## zirconia(110) (polar orthorhombic hafnia structure)–aluminum(001) interface
ML-r2SCAN+rVV10 results
remark: this method failed a lab check
work of separation (WoS): 1.42 J/m²

## amorphous Sn65Ge25Zn10 oxide
ML-r2SCAN+rVV10 results
remark: a learned potential made the glass
formation energy per atom: -1.70 eV atom⁻¹

## C₂₀H₂₂F₂CuN₂O₂ (P1̄)
ML-r2SCAN+rVV10 results
hole eff. mass: 19.8 m_0

## Ag₄NaBr₆ (Amm2)
ML-r2SCAN+rVV10 results
estimated Eg: 0.00 eV

## Co₃Fe₂Th (P6/mmm)
ML-DFT (r2SCAN) results
estimated Eg: 0.00 eV

## FrScSe₂O₈ (P3̄)
ML-DFT (r2SCAN) results
hole eff. mass: 7.5 m_0

## C₅H₈NO₃PS (P2₁/c), (101̄) face, from the bulk band edges
ML-DFT (r2SCAN) results
IP: 5.81 eV

## ML indium monoselenide contacted by cobalt disilicide (111)
ML-r2SCAN+rVV10 results
Wad (unrelaxed): 0.32 J/m²

## Cu₂BaSrO₄ (I4/mmm)
ML-DFT (r2SCAN) results
electron effective mass: 0.83 m_0

## cubic niobium monoxide (100) on tetragonal tin monoxide (001)
ML-r2SCAN+rVV10 results
remark: this method failed a lab check
work of interfacial separation: 1.54 J/m²

## ScCoO2 (Im-3m)
an ML model of an optimally tuned hybrid with spin-orbit coupling results
estimated Eg: 1.88 eV

## Pb₇H₆Cl₆O₂ (P1̄)
ML-r2SCAN+rVV10 results
K0: 23.9 GPa